Estimates for ideal, clean interfaces

Compound, Theory, Remark, Work of separation [J/m²]
Co(0001) [P63/mmc] on top of YI3(0001) [R-3], ML-estimated r2SCAN+rVV10, this method failed a lab check: work of separation, 0.4
R-3m As(0001) on C2/m ZnV2O6(201), ML-estimated r2SCAN+rVV10, this method failed a lab check: work of separation, 0.4